Surrogate-model predictions for real and hypothetical materials (not calculations).

We ran ML-r2SCAN+rVV10 on a cubic RbZr₂O₆(411) slab (#227) and found that its γ_surf is 0.65 J/m^2.

We ran ML-vdW-DF3-opt2 on tetragonal MgHgCd₂Se₄ (#121) and found that its formation energy per atom is -0.64 eV/atom.